Machine-learning estimates, not calculations

Q: What does estimated r²SCAN+rVV10 give for a film of hexagonal YCu5(10-10) on WC-type MoP(10-11)?
A: The ideal work of separation (W_sep) is 3.32 J m-2.

Q: What does estimated r²SCAN+rVV10 give for Nb(110) on top of Ni2B(101) (CuAl2 type) (remark: this method has passed no lab check, and failed one on pairs that react)?
A: The separation work is 4.61 J m-2.

Q: What does estimated r²SCAN+rVV10 give for P21/m HfTe3(001) on P4/nmm SrTiN2(001) (remark: this method failed a lab check: work of separation)?
A: The ideal work of separation (W_sep) is 0.77 J m-2.

Q: What does estimated r²SCAN+rVV10 give for a film of rhombohedral B13C2(0001) on hexagonal Zr3Al3C5(0001)?
A: The ideal work of separation (W_sep) is 3.49 J m-2.

Q: What does estimated r²SCAN+rVV10 give for a film of cubic HfW2(111) on hexagonal Re(10-10)?
A: The ideal work of separation (W_sep) is 6.37 J m-2.

Task: estimate the estimated r²SCAN+rVV10 result for a film of emplectite BiCuS2(001) on cubic InP(100).
Answer: ideal work of separation (W_sep) 0.74 J m-2

Q: What does estimated r²SCAN+rVV10 give for a film of hexagonal HfB2(0001) on tetragonal MoO2(100)?
A: The ideal work of separation (W_sep) is 4.02 J m-2.

Q: What does estimated r²SCAN+rVV10 give for Fm-3m Rb2PbCl6(111) on R-3m BaSiF6(11-20)?
A: The ideal work of separation (W_sep) is 0.32 J m-2.

Task: estimate the estimated r²SCAN+rVV10 result for I4/mmm Hf3Te2(001) on Pa-3 FeS2(100) (remark: this method failed a lab check: work of separation).
Answer: ideal work of separation (W_sep) 0.79 J m-2

Q: What does estimated r²SCAN+rVV10 give for a film of C15 MgCu2(111) on bcc Nb(110)?
A: The ideal work of separation (W_sep) is 3.47 J m-2.

Task: estimate the estimated r²SCAN+rVV10 result for a film of cubic Ti2C(100) on tetragonal Y2BiO2(001).
Answer: ideal work of separation (W_sep) 2.03 J m-2

Q: What does estimated r²SCAN+rVV10 give for a film of monoclinic ZnWO4(010) on orthorhombic CsCuO(010)?
A: The ideal work of separation (W_sep) is 0.42 J m-2.

Q: What does estimated r²SCAN+rVV10 give for a film of body-centered tetragonal In(110) on cubic Ba3SnO(100)?
A: The ideal work of separation (W_sep) is 1.38 J m-2.

Task: estimate the estimated r²SCAN+rVV10 result for Pnma ZrGe(010) on I4/mmm Hf3Te2(001).
Answer: ideal work of separation (W_sep) 0.87 J m-2

Task: estimate the estimated r²SCAN+rVV10 result for a film of sulvanite-type Cu3TaTe4(110) on cubic BaSnO3(110).
Answer: ideal work of separation (W_sep) 0.86 J m-2

Task: estimate the estimated r²SCAN+rVV10 result for P63/mmc Mg(10-10) on P6/mmm FeSn(0001).
Answer: ideal work of separation (W_sep) 2.11 J m-2

Q: What does estimated r²SCAN+rVV10 give for a film of monoclinic PbTi3O7(001) on rhombohedral RbTmO2(10-14)?
A: The ideal work of separation (W_sep) is 1.61 J m-2.

Q: What does estimated r²SCAN+rVV10 give for Tl(0001) on top of Pd-terminated PdCoO2(0001) (delafossite type) (remark: this method has passed no lab check, and failed one on pairs that react)?
A: The separation work is 2.91 J m-2.

Q: What does estimated r²SCAN+rVV10 give for a film of rhombohedral CuRhO2(01-12) on cubic SiC2N4(100)?
A: The ideal work of separation (W_sep) is 1.05 J m-2.

Task: estimate the estimated r²SCAN+rVV10 result for a film of fcc Pt(100) on tetragonal ZnSiAs2(100) (remark: this method failed a lab check: work of separation).
Answer: ideal work of separation (W_sep) 3.11 J m-2

Task: estimate the estimated r²SCAN+rVV10 result for P63/mmc Ru2B3(10-12) on R-3m CuInO2(01-12) (remark: this method failed a lab check: work of separation).
Answer: ideal work of separation (W_sep) 1.77 J m-2

Task: estimate the estimated r²SCAN+rVV10 result for a film of B2 TiTc(111) on fcc Co(111).
Answer: ideal work of separation (W_sep) 4.2 J m-2

Task: estimate the estimated r²SCAN+rVV10 result for Pb(111) on top of LaInO3(001) (orthorhombic perovskite type) (remark: this method failed a lab check: a work of adhesion's change between two substrates).
Answer: separation work 0.73 J m-2

Task: estimate the estimated r²SCAN+rVV10 result for a film of hexagonal Si3N4(11-20) on tetragonal MnO2(100).
Answer: ideal work of separation (W_sep) 2.47 J m-2

Task: estimate the estimated r²SCAN+rVV10 result for Zr(0001) on top of GaN(11−20) (wurtzite type) (remark: this method failed its lab check).
Answer: separation work 3.18 J m-2

Q: What does estimated r²SCAN+rVV10 give for a film of cubic Laves phase HfMo2(100) on orthorhombic Pd7Se4(010)?
A: The ideal work of separation (W_sep) is 4.44 J m-2.

Q: What does estimated r²SCAN+rVV10 give for a film of hexagonal Co(10-10) on orthorhombic GaO2H(100) (remark: this method failed a lab check: work of separation)?
A: The ideal work of separation (W_sep) is 0.77 J m-2.

Task: estimate the estimated r²SCAN+rVV10 result for a film of cubic VN(100) on tetragonal Cu2ZnGeSe4(001) (remark: this method failed a lab check: work of separation).
Answer: ideal work of separation (W_sep) 0.86 J m-2

Q: What does estimated r²SCAN+rVV10 give for a film of cubic NiAl(110) on face-centered cubic Ag(111)?
A: The ideal work of separation (W_sep) is 2.37 J m-2.

Q: What does estimated r²SCAN+rVV10 give for P-4m2 AlGaAs2(001) [zincblende (100)] on Fm-3m NaCl(100)?
A: The ideal work of separation (W_sep) is 0.38 J m-2.

Q: What does estimated r²SCAN+rVV10 give for a film of cubic PbTiO3(110) on perovskite CaSnO3(010)?
A: The ideal work of separation (W_sep) is 1.69 J m-2.

Task: estimate the estimated r²SCAN+rVV10 result for a film of cubic HfN(100) on chalcopyrite MgGeAs2(100) (remark: this method failed a lab check: work of separation).
Answer: ideal work of separation (W_sep) 1.86 J m-2